Machine-learning estimates, not calculations

Q: What does estimated HSE06 give for Na on Zn's site next to Si on In's site in InGaZnO4 [P2/m] (an ordered alloy) (remark: shallow levels aren't counted)?
A: The transition level above valence band (+1/0) is 0.34 eV.